Predictions of a model fitted to DFT for possibly hypothetical materials

According to ML-r²SCAN+rVV10, two-layer CsGeTe3 (remark: this method failed a lab check) has a work of adhesion of 0.274 J m-2.